Machine-learning estimates, not calculations

Task: estimate the ML-DFT-HSE06 result for Ti at the Ga position neighboring Ag at the Ga position (Ti_Ga–Ag_Ga) in wurtzite GaN (P6_3mc) (remark: shallow levels aren't counted).
Answer: (0/+1) donor level above the valence band 0.46 eV

Task: estimate the surrogate DFT-HSE06 result for Ti at the Si position neighboring Sn at the Hf position (Ti_Si–Sn_Hf) in zircon-type HfSiO4 (remark: shallow levels aren't counted).
Answer: (0/+1) donor level above the valence band 0.22 eV

Task: estimate the ML-predicted DFT-HSE06 result for a vacancy on the Si sublattice neighboring Se at the O position (V_Si–Se_O) in alpha-quartz SiO2.
Answer: binding energy (positive = bound) for EF = Ev + Eg/2 6.75 eV

Task: estimate the surrogate DFT-r2SCAN result for Pd interstitial migration in HfO2 (P2_1/c) (monoclinic, +4 charge state).
Answer: migration barrier 3.67 eV

Task: estimate the estimated DFT-HSE06 result for Bi interstitial migration in SiC (F-43m) (3C, +1 charge state).
Answer: migration barrier 2.12 eV

Task: estimate the surrogate DFT-r2SCAN result for Br interstitial migration in SnO (P4/nmm) (tetragonal, +3 charge state).
Answer: migration barrier 1.06 eV

Q: What does ML-estimated DFT-HSE06 give for Ni at an interstitial site neighboring La at the Si position (Ni_i–La_Si) in sinoite (Si2N2O) (remark: shallow levels aren't counted)?
A: The (+1/+2) double donor level above the valence band is 0.07 eV.

Q: What does ML-DFT-HSE06 give for Cu at an interstitial site neighboring Co at an interstitial site (Cu_i–Co_i) in c-Si (remark: shallow levels aren't counted)?
A: The (0/+1) donor level above the valence band is 0.74 eV.

Q: What does ML-estimated DFT-r2SCAN give for the S–vacancy pair moving on the F sublattice in CaF2 (Fm-3m) (fluorite-type, neutral)?
A: The migration barrier is 1.55 eV.

Task: estimate the ML-DFT-r2SCAN result for the Br–vacancy pair moving on the O sublattice in Ga2O3 (C2/m) (β-phase, +3 charge state).
Answer: migration barrier 2.08 eV

Task: estimate the ML-estimated DFT-r2SCAN result for the Li–vacancy pair moving on the Zn sublattice in ZnS (F-43m) (zinc-blende, -3 charge state).
Answer: migration barrier 1.17 eV

Task: estimate the ML-DFT-HSE06 result for Te at the O position neighboring Ta at the Zr position (Te_O–Ta_Zr) in monoclinic ZrO2 (P2_1/c) (remark: shallow levels aren't counted).
Answer: (-2/-1) double acceptor level above the valence band 5.1 eV